Surrogate-model predictions

monoclinic HfO2, Mo in place of one Hf atom paired with Sn in place of one Hf atom by surrogate HSE06 -> energy gain upon Mo_Hf(+1) + Sn_Hf(0) → Mo_Hf–Sn_Hf(+1) 0.07 eV
α-Al2O3 in R-3c, Cl_O-Mn_Al complex by estimated HSE06 (remark: shallow levels aren't counted) -> energy of the +3/+2 transition above the valence band top 0.31 eV
crystalline InGaZnO4, with Ga and Zn ordered in rows, complex of a single Sr atom replacing Ga and one N atom in an interstitial position at nearest-neighbour separation by ML-estimated HSE06 -> energy gain upon Sr_Ga(-1) + N_i(+2) → Sr_Ga–N_i(+1) 1.1 eV
BAs in F-43m, O_i carrying total charge -2, zinc-blende by estimated r2SCAN -> energy barrier for diffusion (excluding formation) 1.74 eV
zinc-blende CdTe, I_Te-Li_i complex by estimated HSE06 -> binding energy of the pair in charge state 0 -0.14 eV
β-Ga2O3, single C interstitial paired with a single Li interstitial at nearest-neighbour distance by estimated HSE06 (remark: shallow levels aren't counted) -> +3/+2 charge-state transition energy above the VBM 2.04 eV
SiC, In_Si with a neighbouring V_Si carrying total charge +3, 3C by ML-r2SCAN -> migration barrier 6.2 eV
wurtzite GaN, Na-on-Ga substitution as a nearest neighbour of the P-on-N substitution by ML-estimated HSE06 -> binding energy of the pair in charge state -2 -0.22 eV
HfZrO4 in Pc, Ba_Hf substitutional defect and Re on the Hf sublattice on neighbouring sites, an ordered alloy by ML-predicted HSE06 -> energy released by the reaction Ba_Hf(-2) + Re_Hf(0) → Ba_Hf–Re_Hf(-2) 0.19 eV
ZnSe, vacancy-assisted Y on Zn sites (with V_Zn) with charge -1, zinc-blende by surrogate r2SCAN -> energy barrier for diffusion (excluding formation) 1.6 eV
La2O3 in P-3m1, As_O + V_O complex in the +1 charge state, hexagonal by surrogate r2SCAN -> migration barrier 1.25 eV
zinc-blende GaP, Li_Ga-W_Ga pair by ML-predicted HSE06 -> equilibrium binding energy at mid-gap 0.96 eV
cubic GaAs, nearest-neighbour pair of the As_Ga substitutional defect and interstitial Na by ML-estimated HSE06 (remark: shallow levels aren't counted) -> +1/-1 charge-state transition energy above the VBM 1.32 eV
ZnO, In_Zn-V_Zn pair in charge state -1, wurtzite by ML-HSE06 -> kinetic barrier to long-range diffusion 1.35 eV
w-AlN, extra H atom between lattice sites with Mn substituting for Al as its nearest neighbour by surrogate HSE06 -> binding energy of the complex formed via Mn_Al(+1) + H_i(+1) → Mn_Al–H_i(+2) -0.3 eV
rutile TiO2, K on Ti's site next to Mo on Ti's site by estimated HSE06 (remark: shallow levels aren't counted) -> transition level above valence band (+3/+2) 0.44 eV
cubic diamond (C), complex of tungsten replacing a carbon atom and a potassium atom at an interstitial site by ML-estimated HSE06 -> binding energy at E_F = the valence band's top -1.37 eV
HfSiO4 in I41/amd, nearest-neighbor pair of a Sr atom occupying a Si site and Mn in place of one Si atom by ML-estimated HSE06 -> binding energy of the pair in charge state -1 0.85 eV
ZrO2, 0 state of the Si_O-V_O pair, monoclinic by ML-predicted r2SCAN -> migration energy 2.54 eV
SiGe, ordered as zinc blende (the real alloy is random), Al on Si's site next to Zn on Ge's site by surrogate HSE06 -> binding energy (positive if they attract) (Al_Si(-1) + Zn_Ge(-2) + h⁺ → Al_Si–Zn_Ge(-2)) -0.42 eV
YF3 in Pnma, B_int, q = -1, orthorhombic by ML-estimated r2SCAN -> kinetic barrier to long-range diffusion 1.12 eV
zircon, ZrSiO4, extra Na atom between lattice sites adjacent to one Zn atom in place of a host Zr atom by surrogate HSE06 (remark: shallow levels aren't counted) -> energy of the +1/0 transition above the valence band top 0.53 eV
bixbyite In2O3, C_i interstitial beside an Ag_In substitution by ML-predicted HSE06 -> charge-conserving binding energy for Ag_In(-1) + C_i(+4) → Ag_In–C_i(+3) 3.08 eV
bulk 2H-MoS2, Cl on S's site next to Sr on Mo's site by ML-estimated HSE06 -> neutral complex dissociation energy 1.79 eV
cubic ZnTe, Ca_Zn-P_Zn pair by ML-estimated HSE06 -> binding energy (positive if they attract) (Fermi level at the conduction band's bottom) 0.3 eV
ZB InP, Cl_P-Mn_i complex by ML-estimated HSE06 (remark: shallow levels aren't counted) -> transition level below conduction band (+3/+2) 1.04 eV
wurtzite BeO, Fe(i), q = +2 by ML-estimated HSE06 -> migration barrier 1.35 eV
diamond cubic Si in Fd-3m, complex of interstitial Fe and an extra, interstitial H atom by ML-HSE06 (remark: shallow levels aren't counted) -> transition level above valence band (+1/0) 0.05 eV
bulk 2H-WSe2, Fe_W-O_Se pair by estimated HSE06 -> binding energy (Fermi level at the valence band's top) 0.11 eV
bulk hexagonal BN, substitutional Ca on the B site and the N-on-B substitution on neighbouring sites by estimated HSE06 (remark: shallow levels aren't counted) -> (+2/+1) level measured from the valence band maximum 0.37 eV
zinc-blende AlAs, Sc on Al's site next to Te on As's site by ML-HSE06 -> association energy for Sc_Al(0) + Te_As(+1) → Sc_Al–Te_As(+1) 0.13 eV
GeO2 in P42/mnm, C migration by the interstitial mechanism, rutile, charge +4 by ML-HSE06 -> migration barrier 1.27 eV